Values estimated by a neural network for possibly hypothetical materials (not simulated directly)

Compound & Space group & System & Theory & Remark & (0/−1) acceptor level above the valence band [eV] \\
\hline
Ca$_3$Al$_2$P$_4$ & C2/c, No. 15 & Ge dopant on a P site & ML-r2SCAN with HSE06 band edges & further charges may be stable & 0.58 \\
AcLa$_2$Ta$_3$O$_{12}$ & I4$_1$/a, No. 88 & Ta-on-Ac antisite & ML-HSE06 & further charges may be stable & 5.16 \\
Li$_4$WO$_5$ & I4/m, No. 87 & Nb dopant on a W site & ML-r2SCAN with HSE06 band edges & further charges may be stable & 1.14 \\
RaAl$_2$(P$_2$O$_7$)$_2$ & P-1, No. 2 & N dopant on an O site & ML-HSE06 & further charges may be stable & 3.07 \\
MgGeAs2 & I-42d & C on As's site & ML-HSE06 & further charges may be stable & 0.03 \\
TaRuAs & F-43m & Si on As's site & ML-r2SCAN with HSE06 band edges & further charges may be stable & 0.00 \\
BaZnAsF & P4/nmm, No. 129 & Au dopant on a Zn site & ML-HSE06 & further charges may be stable & 0.24 \\
AsNF$_2$ & Cmc2$_1$, No. 36 & C dopant on a N site & ML-r2SCAN+rVV10 with HSE06 band edges & further charges may be stable & 3.15 \\
SrBi2O4 & C2/m & V on Bi's site & ML-r2SCAN+rVV10 with HSE06 band edges & further charges may be stable & 3.34 \\
BaLaY$_3$Si$_3$O$_{13}$ & P2$_1$, No. 4 & interstitial La & ML-r2SCAN with HSE06 band edges & further charges may be stable & 5.74 \\
ScInF4 & C2/c & O on F's site & ML-HSE06 & further charges may be stable & 0.83 \\
ordered Hf$_{0.875}$Zr$_{0.125}$O$_2$ & P-1, No. 2 & Nb dopant on a Zr site & ML-HSE06 & further charges may be stable & 4.27 \\
ordered Sr$_{0.8}$Ca$_{0.2}$O & R-3m, No. 166 & Ca-on-O antisite & ML-HSE06 & further charges may be stable & 4.45 \\
K2Cr2US6 & C2/m & S on K's site & ML-r2SCAN+rVV10 with HSE06 band edges & further charges may be stable & 0.96 \\
Ru$_2$Ga$_3$ & Pbcn, No. 60 & Mg dopant on a Ga site & ML-r2SCAN with HSE06 band edges & further charges may be stable & 0.03 \\
Sr$_3$In$_2$P$_4$ & Pnnm, No. 58 & Sr-on-In antisite & ML-r2SCAN+rVV10 with HSE06 band edges & further charges may be stable & 0.09 \\
Cu$_2$HgSiSe$_2$S$_2$ & C2, No. 5 & Se vacancy & ML-DD-RSH-CAM & further charges may be stable & 1.53 \\
strontium thiocyanate (Sr(SCN)$_2$) & C2/c, No. 15 & H in an interstitial position & ML-HSE06 & further charges may be stable & 2.67 \\
ordered In$_{0.5}$Al$_{0.5}$N & Pna2$_1$, No. 33 & Mg dopant on an In site & ML-r2SCAN with HSE06 band edges & further charges may be stable & 0.60 \\
NH$_4$FrF$_2$ & Pnma, No. 62 & H vacancy & ML-r2SCAN with HSE06 band edges & further charges may be stable & 3.16 \\
RuS2 & Pa-3 & As on S's site & ML-r2SCAN with HSE06 band edges & further charges may be stable & 0.30 \\
BaYLiSe$_3$ & Cmcm, No. 63 & Li-on-Ba antisite & ML-DD-RSH-CAM & further charges may be stable & 0.37 \\
BaSr$_2$Sc$_4$Ge$_2$O$_{13}$ & Cm, No. 8 & interstitial O & ML-HSE06 & further charges may be stable & 2.43 \\
B3 zinc oxide & - & N dopant on an O site & ML-HSE06 & further charges may be stable & 1.52 \\